Compound, Space group, Functional, Stiffness matrix element C44 [GPa]
ZrMn6Ge6, P6/mmm, ML-r2SCAN, 87.3
Hf2Re3Mn, "P63/mmc, hexagonal", ML-r2SCAN, 78.3
Cu6InSi2, "P-62m, hexagonal", ML-r2SCAN, 47.1
LaMg2Ge2, "I4/mmm, tetragonal", ML-r2SCAN, 37.9
C4H3N3O4Cd, "Pca21, orthorhombic", ML-r2SCAN+rVV10, 7.8
Pd4AuS, "C2/c, monoclinic", ML-r2SCAN, 31.8
MgHfPd2Sb2, "I-42d, tetragonal", ML-r2SCAN, 55.5
Sr2AuSn, P21/m, ML-r2SCAN, 22.8
RhZrSn2, "Pmc21, orthorhombic", ML-r2SCAN, 47.5
Nb2F3, Imm2, ML-r2SCAN, 24.9
YNb3O6, "Cmc21, orthorhombic", ML-r2SCAN, 74.1
Li2Sc6CuS3, I4, ML-r2SCAN, 44.5
TeIr5Ga4, "P4/mmm, tetragonal", ML-r2SCAN, 52.1
MgAgInGa, "Pmmm, orthorhombic", ML-r2SCAN, 18.5
LaAl2MgN, "P4/mmm, tetragonal", ML-r2SCAN, 63.0
U4PuS3, "Pmmm, orthorhombic", ML-r2SCAN+rVV10, 57.0
TiZnNiCu, Pmmm, ML-r2SCAN, 91.9
Ta2NiAl3, P63/mmc, ML-r2SCAN, 129.2
Na2NiH4, Pnma, ML-r2SCAN, 20.0
Sr3Ga3As2, "P21/m, monoclinic", ML-r2SCAN+rVV10, 31.1
Zn6RhAg2, P-3m1, ML-r2SCAN, 25.8
CdAlSbSe, "R3m, rhombohedral", ML-r2SCAN+rVV10, 18.8
Sn4SeSF4, "C2/m, monoclinic", ML-r2SCAN+rVV10, 15.6
PtTe2N2, R-3m, ML-r2SCAN+rVV10, 2.4
Sr3LaV4O12, Pm, ML-r2SCAN+U, 105.6
Tm2Fe21Sc6, "Fm-3m, cubic", ML-r2SCAN, 60.5
IrSn3, "P63/mmc, hexagonal", ML-r2SCAN, 38.7
NbPd2Au, Pm, ML-r2SCAN, 70.5
Zr18InSi2Ag3, "P4/mmm, tetragonal", ML-r2SCAN, 59.0
Ta4ZnB, "P4/mcc, tetragonal", ML-r2SCAN, 158.2
Ba5Bi2O10, "P63/mmc, hexagonal", ML-r2SCAN, 22.1
In2GaAgPt18Rh2, "C2/m, monoclinic", ML-r2SCAN, 79.2